Rough figures, taken from calculations and perturbed at random.

In the approximate DFT-r2SCAN description of an oxygen–tin divacancy in tetragonal rutile tin(IV) oxide (remark: the host may rearrange around v_O–v_Sn(+1); v_O–v_Sn can rearrange into a lower defect), the transition level above valence band (+1/-1) is 1.48 eV.
The value we adopt for the approximate DFT-HSE06 transition level above valence band (+1/-2) of the complex formed by C at the O position and Si at the Hf position in polar orthorhombic hafnium(IV) oxide (Pca2₁, no. 29) is 3.41 eV.
We report the approximate PBE0 transition level above valence band (+1/-1) for Si on Y's site in cubic Y2O3 (Ia-3) as 4.93 eV.
At the approximate DFT-r2SCAN level, the transition level above valence band (+1/0) for the complex formed by Cl at the C position and Ti at the Si position in 4H-carborundum (P6₃mc, no. 186) is about 2.39 eV.
